Estimated by a model fitted to DFT

a film of Ta5B6(010) on Co2FeSi(110) was studied in ML-estimated r²SCAN+rVV10, where its work of separation equals 5.61 J/m².
a film of LaZn(110) on Ca2Sn(001) was studied in ML-estimated r²SCAN+rVV10 (remark: this method failed a lab check: work of separation), where its work of separation equals 1.18 J/m².
a film of FeNi3(111) on BaAgSb(0001) was studied in ML-estimated r²SCAN+rVV10 (remark: this method failed a lab check: work of separation), where its work of separation equals 0.89 J/m².
a film of Th3N4(0001) on Cs2S3(110) was studied in ML-estimated r²SCAN+rVV10, where its work of separation equals 0.43 J/m².
P63/mmc La(0001) on P63/m Si3N4(0001) was studied in ML-estimated r²SCAN+rVV10 (remark: this method failed a lab check: work of separation), where its work of separation equals 3.49 J/m².
Pm-3m ThRh3(100) on R-3m CuAlO2(01-12) was studied in ML-estimated r²SCAN+rVV10 (remark: this method failed a lab check: work of separation), where its work of separation equals 1.6 J/m².
a film of YGe(001) on VRh3(100) was studied in ML-estimated r²SCAN+rVV10, where its work of separation equals 3.34 J/m².
Within ML-estimated r²SCAN+rVV10, a film of HfS3(001) on Ba2ZnSb2(110) is found to have a work of separation of 0.42 J/m².
Fm-3m SnF3(110) on P63/mmc AgAlO2(10-10) was studied in ML-estimated r²SCAN+rVV10, where its work of separation equals 0.75 J/m².
a film of NiTe2(0001) on MgAu(100) was studied in ML-estimated r²SCAN+rVV10, where its work of separation equals 1.49 J/m².
a film of HoTe(100) on Pt2B(10-10) was studied in ML-estimated r²SCAN+rVV10, where its work of separation equals 2.29 J/m².
Within ML-estimated r²SCAN+rVV10, a film of Cd(0001) on PbSb2O6(11-20) (remark: this method failed a lab check: work of separation) is found to have a work of separation of 1.05 J/m².
a film of NiAl(110) on Ac(110) was studied in ML-estimated r²SCAN+rVV10, where its work of separation equals 2.09 J/m².
Within ML-estimated r²SCAN+rVV10, P63/mmc Tm(0001) on Cmcm YSi(010) is found to have a work of separation of 1.97 J/m².
P-1 HfZrO4(101) [baddeleyite (-101)] on Fm-3m SrO(100) was studied in ML-estimated r²SCAN+rVV10, where its work of separation equals 1 J/m².
Fm-3m Co2MnGe(110) on R-3 Mo3Te4(01-12) was studied in ML-estimated r²SCAN+rVV10, where its work of separation equals 1.62 J/m².